These calculated values have been blurred a little, so none is exact

With approximate DFT-r2SCAN, we obtain for diffusion of interstitial Be in anatase titanium dioxide (2+ charge state) an E_mig for 3D diffusion of 0.72 eV.